Compound & Functional & Remark & Result \\
\hline
amorphous SiO$_2$/HfO$_2$ with a dipole layer of In oxide (10.9×10¹⁴ cations/cm²) & ML-r²SCAN & a learned potential made the glass; this method failed a lab check; the HfO2 is largely crystalline & threshold shift -0.168 V \\
film of Be$_5$Au on β-Ga$_2$O$_3$(100) & ML-r²SCAN with HSE06 band edges & this method failed a lab check & electron barrier -0.13 eV \\